{"formula": "Pnma Sb2S3(100) on P63/mmc SrIn2P2(0001)", "xc": "ML-r2SCAN+rVV10", "dipole-induced potential shift at the interface [eV]": 0.07}
{"formula": "ZnCN₂ (110) covered by TlAsS₂ (001)", "xc": "ML-r2SCAN+rVV10", "dipole-induced potential shift at the interface [eV]": -0.86}
{"formula": "Ba₄Sb₂O (001) covered by SiTe₂ (0001)", "xc": "ML-r2SCAN+rVV10", "dipole-induced potential shift at the interface [eV]": 1.44}
{"formula": "Pnnm OsP2(101) on P63/mmc MoSe2(0001)", "xc": "ML-r2SCAN+rVV10", "dipole-induced potential shift at the interface [eV]": 0.37}